Rough figures, taken from calculations and perturbed at random.

Checked the approximate PBE0 binding energy (positive means attraction) for C_O× + Mg_Si′′ → (C_O–Mg_Si)′′ for the (C_O + Mg_Si) complex in low quartz (SiO2) and got about -0.97 eV.
As for the (B_C + Be_C) complex in diamond (C), the binding energy (positive means attraction) for E_F = E_v + E_g/2 with approximate HSE06 hybrid DFT comes out at about -0.42 eV.
Next is Ba on Hf's site next to interstitial Li in monoclinic HfO2 (P21/c), where approximate HSE06 hybrid DFT puts the binding energy (positive means attraction) for E_F = E_v + E_g/2 at about 0.5 eV.
Question: For the (C_Si + F_C) complex in 4H-SiC, what is the binding energy (positive means attraction) for p-type limit, E_F = E_v in approximate HSE06 hybrid DFT? Answer: about 2.1 eV.
Our approximate HSE06 hybrid DFT estimate of the binding energy (positive means attraction) for In_Ga× + Mn_Ga′ → (In_Ga–Mn_Ga)′ for In on Ga's site next to Mn on Ga's site in wurtzite GaN (P63mc) is 0.05 eV.
Within the approximate HSE06 hybrid DFT approximation, the binding energy (positive means attraction) for n-type limit, E_F = E_c for the (N_C + P_Si) complex in zinc-blende SiC takes the value -0.32 eV.
In this work, the binding energy (positive means attraction) for E_F = E_v + E_g/2 for the (B_Ge + F_i) complex in Ge at the approximate HSE06 hybrid DFT level is 0.49 eV.
Property: binding energy (positive means attraction) for C_N′ + V_Ga′′ → (C_N–V_Ga)′′′; system: the (C_N + V_Ga) complex in GaN (remark: C_N–v_Ga can rearrange into a lower defect); approximate HSE06 hybrid DFT value: -0.3 eV.
Result for Mg on Si's site next to P on Si's site in beta-Si3N4 (P63/m), approximate HSE06 hybrid DFT level, binding energy (positive means attraction) for Mg_Si′′ + P_Si• → (Mg_Si–P_Si)′: about 1.60 eV.
For the (O_F + V_F) complex in CaF2 (Fm-3m, #225) (remark: the host may rearrange around O_F–v_F(+2); the host may rearrange around O_F(+1)), the approximate PBE0 binding energy (positive means attraction) for O_F• + V_F• → (O_F–V_F)•• is about -0.32 eV.
For the (Si_Al + Si_Al) complex in theta-Al2O3 (C2/m, #12), we find the approximate HSE06 hybrid DFT binding energy (positive means attraction) for Si_Al• + Si_Al• → (Si_Al–Si_Al)•• to be -0.42 eV.
For the binding energy (positive means attraction) for As_Si• + C_i′ → (As_Si–C_i)× of the (As_Si + C_i) complex in 4H-SiC, approximate r2SCAN meta-GGA yields about 1.0 eV.
The approximate HSE06 hybrid DFT functional places the binding energy (positive means attraction) for n-type limit, E_F = E_c for F on O's site next to Y on Al's site in α-Al2O3 (R-3c) (remark: some electrons of F_O–Y_Al(-2) may be the host's own) at about 1.9 eV.
The approximate r2SCAN meta-GGA value of the binding energy (positive means attraction) for Al_Ga× + N_O•••• → (Al_Ga–N_O)•••• for the (Al_Ga + N_O) complex in ZnGaInO4 (P2/m, #10, an ordered alloy) (remark: Al_Ga–N_O(+4) has rearranged away from the named sites; Al_Ga–N_O(+4) may not be converged; N_O(+4) may not be converged) is 0.1 eV.
System: the (C_Si + N_O) complex in alpha-quartz SiO2 (P3221, #154) (remark: C_Si–N_O(+2) has rearranged away from the named sites); functional: approximate r2SCAN meta-GGA; binding energy (positive means attraction) for C_Si• + N_O• → (C_Si–N_O)••: about 1.72 eV.
Applied to the (O_N + Sc_Ga) complex in GaN, approximate HSE06 hybrid DFT gives the binding energy (positive means attraction) for n-type limit, E_F = E_c as 0.25 eV.
